formula  space group  system  method  remark  result
SrP₈  P-1, #2  vacancy on the Sr sublattice (V_{Sr}), in the growth that favours it most  ML-r2SCAN with HSE06 band edges  further charges may be stable  formation energy with Fermi level in mid gap 1.7 eV
CuMnSe₄ (110)  P2₁/c, #14  -  ML-DFT (r2SCAN)  -  surface energy 0.4 J/m²
CaYSi₂  Cmcm, #63  -  ML-DFT (r2SCAN)  -  bulk modulus 69 GPa
amorphous Ge40Se32Ta28  -  -  ML-r2SCAN+rVV10  a learned potential made the glass  density 7.9 g/cm³